A fitted model's guesses for materials that may not exist:

With ML-r2SCAN, we obtain for hexagonal MgWC$_{2}$ in P6$_{3}$/mmc a real part ε$_{1}$ of the complex permittivity for 633 nm light of 4.5. Calculations on LaNiIn4O8 in R3m with ML-r2SCAN yield a real part ε$_{1}$ of the complex permittivity for 633 nm light of 3.3.